These calculated values have been blurred a little, so none is exact

approximate HSE06 run on monoclinic hafnia, interstitial H neighboring Sn substituting for Hf finished: (+/-) charge transition level below the CBM = 1.85 eV